Properties predicted by machine learning for materials that may not exist (not simulated directly).

Calculations on Ni(001) on top of LaInO₃(100) (orthorhombic perovskite structure) with ML-r2SCAN+rVV10 with HSE06 band edges yield an Ec − EF at the interface of 1.4 eV.
With ML-r2SCAN, we obtain for amorphous Si–Se–S (10 at.% Si, 11 at.% Se and 79 at.% S) (remark: a learned potential made the glass) a static dielectric constant of 4.8.